According to ML-hybrid DFT (HSE06), CaLa4O15Ti4 (space group P3c1, no. 158) has a static εr of 75.
At the ML-r2SCAN and r2SCAN+rVV10 level, C6H8N2O6 (space group P-4n2, no. 118) shows a static εr of 4.14.
At the ML-DFT (r2SCAN) level, Li3Na2Nd5O10 (space group I4_1/amd, no. 141) shows a static εr of 22.6.
At the ML-DFT (r2SCAN) level, AlMnN3Si (space group I-42d, no. 122) shows a static εr of 9.5.
According to ML-DFT (r2SCAN), CaPdPt2O6 (space group Cmmm) has a static εr of 12.7.
According to ML-r2SCAN+U, with HSE06's ε∞, NaO8SbW2 (space group P-1, no. 2) has a static εr of 16.9.
At the ML-r2SCAN, with HSE06's ε∞ level, GeO6Pd2 (space group P2_1/c, no. 14) shows a static εr of 15.3.
At the ML-r2SCAN and HSE06 level, Mg2P3Br (space group P63/m) shows a static εr of 8.8.
At the ML-r2SCANh level, NdO6PTi (space group Pna2_1, no. 33) shows a static εr of 17.7.
According to ML-r2SCAN+U and HSE06, Sr4NiO5 (space group Pmmn) has a static εr of 16.4.
At the ML-r2SCAN and r2SCAN+rVV10 level, AuPRb2 (space group Cmcm, no. 63) shows a static εr of 11.2.
According to ML-DFT (r2SCAN), ordered BeSe0.5S0.5 (space group I-42d, no. 122) has a static εr of 7.4.
According to ML-r2SCAN+U and HSE06, AlCrO8V2 (space group P-1, no. 2) has a static εr of 15.2.
According to ML-r2SCAN+U, with HSE06's ε∞, Bi3FeW2O12 (space group C2/c) has a static εr of 38.0.
At the ML-r2SCAN and r2SCAN+rVV10 level, Li3S4V (space group P-43m, no. 215) shows a static εr of 4.54.
According to ML-hybrid DFT (HSE06), titanium borate (space group P2_1/c, no. 14) has a static εr of 10.6.